Task: estimate the ML-r2SCAN+rVV10 shifted to the HSE06 gap result for FeSc3Se8Sn (space group P1, no. 1).
Answer: estimated absorption onset relative to the band gap 0.151 eV

Task: estimate the ML-r2SCAN+rVV10 shifted to the HSE06 gap result for C20H16CoN6O10 (space group P-1, no. 2).
Answer: estimated absorption onset relative to the band gap 0.281 eV

Q: What does ML-r2SCAN shifted to the HSE06 gap give for Ba3N8Na2Si4 (space group P21/c, no. 14)?
A: The estimated absorption onset relative to the band gap is 0.339 eV.

Q: What does ML-r2SCAN+rVV10 shifted to the HSE06 gap give for PbYInBr6 (space group P-31c)?
A: The estimated absorption onset relative to the band gap is 0.102 eV.

Q: What does ML-r2SCAN+rVV10 shifted to the HSE06 gap give for tin(II) bromide iodide (space group Pnma, no. 62)?
A: The estimated absorption onset relative to the band gap is 0.193 eV.

Q: What does ML-r2SCAN shifted to the HSE06 gap give for Na7O24S6Ta (space group R-3, no. 148)?
A: The estimated absorption onset relative to the band gap is 0.023 eV.

Q: What does ML-r2SCAN+rVV10 shifted to the HSE06 gap give for C18H34MnTa4O14 (space group P-1, no. 2)?
A: The estimated absorption onset relative to the band gap is 0.219 eV.

Q: What does ML-r2SCAN+U+rVV10 shifted to the HSE06 gap give for MgBr2 (space group R-3m)?
A: The estimated absorption onset relative to the band gap is 0.102 eV.

Q: What does ML-r2SCAN shifted to the HSE06 gap give for B2MgSe4 (space group P21/c, no. 14)?
A: The estimated absorption onset relative to the band gap is 0.355 eV.

Task: estimate the ML-r2SCAN shifted to the HSE06 gap + spin-orbit coupling result for GdSbCl6 (space group P1).
Answer: estimated absorption onset relative to the band gap 0.107 eV

Task: estimate the ML-r2SCAN+U shifted to the HSE06 gap result for Rb3AuB2F6 (space group C2/m).
Answer: estimated absorption onset relative to the band gap 0.575 eV

Task: estimate the ML-r2SCAN shifted to the HSE06 gap result for hexagonal holmium(III) hydroxide (remark: 4f levels left out).
Answer: estimated absorption onset relative to the band gap 0.161 eV